A fitted model's guesses for real and hypothetical materials

VIr3/H-terminated diamond(110) stack
functional: ML-DFT (r2SCAN)
interfacial energy per unit area (γ_int): 1.84 J/m2

ReB2/GaAs(100) stack
functional: ML-DFT (r2SCAN)
interfacial energy per unit area (γ_int): 2.85 J/m2